{"compound": "Na9CaZr24N36", "space_group": "Pm", "method": "ML-r2SCAN", "room-temperature resistivity [μΩ cm]": 97}
{"compound": "WMoNiP3", "space_group": "C2/m, monoclinic", "method": "ML-r2SCAN", "room-temperature resistivity [μΩ cm]": 61}
{"compound": "Y2HfMgZr12Sc2N16", "space_group": "Cm, monoclinic", "method": "ML-PBEsol", "room-temperature resistivity [μΩ cm]": 21.8}
{"compound": "ZrTiMnTc", "space_group": "R3m, rhombohedral", "method": "ML-r2SCAN", "room-temperature resistivity [μΩ cm]": 45.8}
{"compound": "MoGa2", "space_group": "I4/mmm", "method": "ML-r2SCAN", "room-temperature resistivity [μΩ cm]": 24.2}
{"compound": "Zr6PtBi2", "space_group": "P-62m, hexagonal", "method": "ML-PBEsol + spin-orbit coupling", "room-temperature resistivity [μΩ cm]": 56}
{"compound": "Zn16Si7Ge", "space_group": "R-3, rhombohedral", "method": "ML-r2SCAN", "room-temperature resistivity [μΩ cm]": 39.0}
{"compound": "ZrSc4Sn2Pd3Rh4", "space_group": "Cmmm, orthorhombic", "method": "ML-PBEsol", "room-temperature resistivity [μΩ cm]": 32.2}
{"compound": "Mn9Sn3Ir5Rh", "space_group": "R3m, rhombohedral", "method": "ML-PBEsol + spin-orbit coupling", "room-temperature resistivity [μΩ cm]": 75}
{"compound": "Re2N", "space_group": "P-31m, trigonal", "method": "ML-r2SCAN", "room-temperature resistivity [μΩ cm]": 27.9}
{"compound": "PtAu2Sn4", "space_group": "C2/m, monoclinic", "method": "ML-PBEsol + spin-orbit coupling", "room-temperature resistivity [μΩ cm]": 16.6}
{"compound": "Hf6Ta3Sn4C6", "space_group": "P-3m1, trigonal", "method": "ML-PBEsol", "room-temperature resistivity [μΩ cm]": 19.2}